Properties predicted by machine learning for materials that may not exist:

Calculations on antimony on top of InGaP2(001) with ML-r2SCAN meta-GGA yield an interfacial energy of 0.52 J m-2.
With ML-r²SCAN+rVV10, we obtain for NdKS2 (space group P2221) (temperature: 300) a κL (avg., isotopically pure, 300 K, r2SCAN-BTE) of 3.12 W m-1 K-1.
Calculations on the (0001) surface of ScCeNi2Ge2 (space group P-3m1) with ML-RPBE yield a ΔE_CO* (RPBE) of -1.59 eV.
Calculations on ZnBi2Te2 (space group P21/m) with ML-HSE06 hybrid DFT yield an estimated electronic band gap of 0.00 eV.
Calculations on the junction between SrSn0.75Ti0.25O3 and silver tantalate on a (001) BiInO3 substrate with an ML model of a dielectric-dependent hybrid with spin–orbit coupling (remark: this method failed a lab check) yield a conduction band step from the first layer to the second layer of -0.82 eV.
With ML-r2SCAN meta-GGA, we obtain for a crystalline Ta3ScN4/amorphous alumina stack, with 2 O/nm² at the interface (remark: a learned potential made the glass) an unrelaxed W_sep of 2.55 J m-2.
With ML-r2SCAN meta-GGA, we obtain for V2ZrI4 (space group I4/mmm) a shear modulus of 11.6 GPa.
With ML-r²SCAN+rVV10, we obtain for CdSb2F8 (space group C2/m) an average electron effective mass of 1.18 m_0.
With ML-r²SCAN+rVV10 with HSE06 band edges, we obtain for barium stannate (110) grown on lanthanum rhodate (001), lattice match 3 a valence band step from the substrate to the film of -1.69 eV.
Calculations on Au5U3 (space group Cmcm) with ML-DFT (PBEsol) yield a K0 of 123 GPa.
Calculations on LaCu2Si (space group P63/mmc) with ML-r2SCAN meta-GGA yield a shear modulus of 38.1 GPa.
Calculations on Hf7MgSrO16 (space group P1) with ML-PBE0 yield an estimated electronic band gap of 6.75 eV.